Properties predicted by machine learning for possibly hypothetical materials (not first-principles results):

Calculations on the GeSe$_{2}$ bilayer with ML-r2SCAN+rVV10 (remark: this method failed a lab check) yield an interfacial work of separation of 0.26 J m⁻².
Calculations on Si vacancy in Al2Si2O7 (space group C2/m) with ML-HSE06 (remark: further charges may be stable) yield a trap level E$_{t}$ − E$_{v}$ (-/0) of 2.9 eV.
With ML-r2SCAN+rVV10, we obtain for non-crystalline Si–Ga–Zr–O (19.2 at.% Si, 13.1 at.% Ga, 3.2 at.% Zr and 64.5 at.% O) (remark: a learned potential made the glass) an energy of formation ΔE$_{f}$ of -2.7 eV atom⁻¹.
With ML-r2SCAN, we obtain for AcMgPt$_{2}$ (space group No. 194) an enthalpy of formation of -1.0 eV atom⁻¹.
With ML-HSE06, we obtain for BaBe4CoTe2S5 (space group Cm) an estimated band gap of 0.6 eV.
With ML-r2SCAN, we obtain for ZrTi$_{5}$Cu$_{6}$ (space group No. 65) a plasma energy of 3.1 eV.
Calculations on non-crystalline GeSi (atomic ratio Ge:Si = 26:74) with an ML model of a learned potential yield a density (d) of 4.1 g cm⁻³.
With ML-r2SCAN with HSE06's shift, we obtain for non-crystalline Si–Y–O (18.8 at.% Si, 17.4 at.% Y and 63.8 at.% O) (remark: a learned potential made the glass; this method failed a lab check) an estimated optical band gap E$_{g}$ from the Tauc plot of 6.3 eV.
With ML-r2SCAN with HSE06 band edges, we obtain for Ti5Sn3 on 4H-SiC(000-1) (remark: this method failed a lab check) a barrier height Φ$_{Bn}$ of 1.2 eV.
With ML-BEEF-vdW, on RPBE's structures, we obtain for an Al$_{2}$PtSi$_{3}$(111) slab (space group No. 69) a ΔE$_{ads}$ of H* (DFT, BEEF-vdW) of -0.3 eV.
With ML-r2SCAN with hybrid band edges, we obtain for a-B$_{0.9}$Ho$_{0.1}$O$_{1.5}$ in contact with GaN (remark: a learned potential made the glass; this method failed a lab check; 4f levels left out) a conduction band discontinuity ΔE$_{c}$ (positive if higher in B$_{0.9}$Ho$_{0.1}$O$_{1.5}$) of 4.3 eV.
Calculations on Pa(SO4)2Br (space group P-3m1) (at 300 K) with ML-r2SCAN yield a lattice thermal conductivity κ$_{pure}$ of isotopically pure material of 1.4 W/mK.
With ML-r2SCAN+rVV10, we obtain for Sr4SnSiS8 (space group Pmc21) an enthalpy of formation of -1.8 eV atom⁻¹.
With ML-r2SCAN, we obtain for the amorphous SiO$_{2}$/HfO$_{2}$ interface with 3.6×10¹⁴ beryllium atoms per cm² added as an oxide layer (remark: a learned potential made the glass; this method failed a lab check; the HfO2 is largely crystalline) a ΔV$_{th}$ of 0.05 V.
With ML-r2SCAN+rVV10, we obtain for the CoPtTe$_{4}$ bilayer (remark: this method failed a lab check) an interfacial work of separation of 0.72 J m⁻².
Calculations on a Mn$_{2}$Ga$_{6}$P(100) slab (space group No. 17) with ML-r2SCAN yield a γ$_{surf}$ of 1.0 J m⁻².
With ML-r2SCAN, we obtain for ZrCr$_{2}$ on top of ZnTe(110) an interfacial energy of 0.4 J m⁻².
Calculations on the tetragonal BiOI(001)/cubic PbSe(100) heterointerface with ML-r2SCAN+rVV10 with HSE06 band edges yield a valence band discontinuity ΔE$_{v}$ (positive if higher in BiOI) of -2.5 eV.
Calculations on an As$_\text{Se}$ center in Fr$_{3}$PaSe$_{4}$ (space group No. 65) with ML-HSE06 (remark: further charges may be stable) yield a trap level E$_{t}$ − E$_{v}$ (-/0) of 0.9 eV.
Calculations on HfSn on GaAs(110) with ML-r2SCAN yield an interfacial energy of 0.3 J m⁻².
Calculations on Ca$_{9}$Y$_{3}$Al$_{4}$O$_{24}$ (space group No. 1) with ML-HSE06 yield an estimated band gap of 2.2 eV.
With ML-r2SCAN+rVV10, we obtain for non-crystalline Ti–Te–Ca–O (29.7 at.% Ti, 2.7 at.% Te, 1.4 at.% Ca and 66.2 at.% O) (remark: a learned potential made the glass) an energy of formation ΔE$_{f}$ of -3.1 eV atom⁻¹.
With ML-r2SCAN+U, we obtain for Sc$_{2}$UO$_{6}$ (space group No. 136) (remark: without LO-TO splitting) a highest Γ-point phonon frequency of 764 1/cm.
Calculations on Pnma CaSc2O4(100) on Fd-3m Si(110), fit 2 with ML-r2SCAN+rVV10 (remark: this method failed a lab check) yield a separation work of 1.2 J m⁻².